Rough figures, taken from calculations and perturbed at random.

For the SnS2/CdI2 vdW heterojunction, the conduction band offset ΔEc (positive if lower in CdI2) at the approximate r2SCAN+rVV10 with HSE06 band edges level of theory is about -1.21 eV.
Based on approximate DFT (r2SCAN), the highest saddle-point energy for solute jumps for vacancy-assisted diffusion of substitutional tin on aluminum sites in corundum Al2O3 (R-3c, no. 167, q=-2) (remark: 1 of the search's elastic bands or relaxations gave no result, which could hide a lower path) is estimated at 1.9 eV.
For P21/m ZrS3(001) on top of P21/c Mg3P2O8(011), we find the approximate r2SCAN+rVV10 separation work to be 0.2 J/m^2.
The approximate DFT (r2SCAN) value of the (0 0 1) in-plane migration barrier for chromium hopping between interstitial positions in AlN (q=0) (remark: At the highest saddle the closed shell isn't the lowest electronic state; If the spin changes on the way, to 4 unpaired electrons, the barrier in r2SCAN could be as low as 1.31 eV; If the spin changes on the way, to 4 unpaired electrons, the barrier in HSE06 could be as low as 1.23 eV; If the spin changes on the way, to 2 unpaired electrons, the barrier in r2SCAN in the smaller cell could be as low as 1.58 eV) is 2.5 eV.
Q: What is the approximate r2SCAN (Ansatz, relaxing) segregation energy per point defect for the Σ27(115) boundary of Cu with a single vacancy (large-volume site)? A: -0.11 eV.
Approximate DFT (r2SCAN) | manganese substituting for gallium adjacent to beryllium substituting for gallium (MnGa–BeGa) in GaN | binding energy Eb (Be_Ga^{-} + Mn_Ga^{2+} -> (Be_Ga–Mn_Ga)^{+}, positive means attraction) | about 0.95 eV
The table lists the approximate r2SCAN with HSE06 band edges φBp for β-Ga2O3(-201) contacted by ScRe2 (remark: this method failed its lab check) as about 4.6 eV.
For reference, the approximate PBE0 binding energy Eb (O_i^{0} + O_i^{0} -> (O_i–O_i)^{0}, positive means attraction) for an oxygen self-interstitial adjacent to an oxygen self-interstitial (O_i–O_i) in A-type La2O3 is about -0.59 eV.
Method: approximate r2SCAN with HSE06 band edges; property: φBn; structure: diamond(110) contacted by YAg (remark: this method failed its lab check); value: 3.95 eV.
The approximate DFT (r2SCAN) prediction for the solute energy difference (germanium interior minus silicon interior) of H as an interstitial at the interface of Ge on Si(110) (1.59×10¹⁴ per cm²) is about 0.0 eV.
The approximate r2SCAN with HSE06 band edges value of the φBp for an Al3Re/amorphous SiO2 stack (remark: a learned potential made the glass; doubtful) is 6.0 eV.
We consider the hafnium vacancy adjacent to tin substituting for hafnium (VHf–SnHf) in monoclinic HfO2 (P21/c, no. 14) (remark: Sn_Hf–v_Hf(-4) may not be converged; Sn_Hf–v_Hf can rearrange into a lower defect), for which the approximate DFT (r2SCAN) energy of the lowest-lying structure found with net charge -4 and pair distance 4.54 Å, referenced to the closest pair is 0.42 eV.
In approximate DFT (r2SCAN), the energy of the lowest-lying structure found with net charge -1 and pair distance 2.52 Å, referenced to the closest pair associated with Be on C's site next to N on C's site in C (Fd-3m) is 2.3 eV.
System: Te in place of Ge or Si at the interface of Si0.75Ge0.25 on Si(001) (1.69×10¹⁴ per cm²) (remark: the alloy is an ordered stand-in); functional: approximate DFT (r2SCAN); E(Si site, 3rd atomic layer of Si) − E(main interface site): 0.0 eV.
